Approximate values from a learned model for known or invented materials (not calculations)

AlN (000-1) with a CuTe overlayer was studied in ML-r²SCAN with HSE06 band edges (remark: this method failed a lab check), where its φBp equals 1.7 eV. Within ML-DFT (r2SCAN), potassium nitrite (KNO2) (Cm) is found to have a C12 of 11 GPa. Mo3AlC (Cmcm) was studied in ML-DFT (r2SCAN), where its interband contribution to ε2 at 0.5 eV equals 60. Within ML-r²SCAN+U, CaLa3In2O8 (Cm) is found to have a Poisson ratio (ν) of 0.32.